Properties predicted by machine learning (not first-principles results).

1. (10-10)-oriented NiPtF6 surface (P-31c, no. 163), from the bulk band edges: ML-r2SCAN ionization energy 9.07 eV
2. (12-1)-oriented K2Rb2VHg2SbBr14 surface (P-1, no. 2), from the bulk band edges: ML-r2SCAN+rVV10 ionization energy 6.03 eV
3. Tb4Zr3O12 (P-1), (01-2) surface, from the bulk band edges: ML-HSE06 (remark: 4f levels left out) ionization energy 7.26 eV
4. (010)-oriented C13H10BF2N3 surface (Cc, no. 9), from the bulk band edges: ML-r2SCAN+rVV10 ionization energy 5.19 eV